Surrogate-model predictions

P4/mmm TiAlN2(001) [rock salt (100)] on Cmcm LaRh(111); ML-predicted r2SCAN+rVV10; ideal work of separation 2.09 J/m2
P6/mmm YCu5(0001) on Fm-3m Ag(111); ML-predicted r2SCAN+rVV10; ideal work of separation 2.82 J/m2